Surrogate-model predictions

| Crystal | Method | Remark | Separation work [J m⁻²] |
|---|---|---|---|
| ScGe(001) [Cmcm]/LaNbO4(010) [C2/c] stack | ML-r2SCAN+rVV10 | this method failed a lab check: work of separation | 1.25 |